Output of a DFT surrogate for known or invented materials.

Q: What does ML-r²SCAN+rVV10 give for NaCl-type KI (100)/rhombohedral RbNdS₂ (101̄4), lattice match 2?
A: The interface dipole is -0.02 eV.

Task: estimate the ML-r²SCAN+U result for BeCrCu2BiAsO9 (Pm) (at 300 K).
Answer: median speed (heat carriers) 2.52 km/s